- monoclinic Tl2NpPuS4 (space group P2/m, No. 10): ML-r²SCAN (remark: without LO-TO splitting) highest Γ-point phonon frequency 260 cm-1
- Ra2FeO2F (space group R-3m): ML-r²SCAN (remark: without LO-TO splitting) highest Γ-point phonon frequency 598 cm-1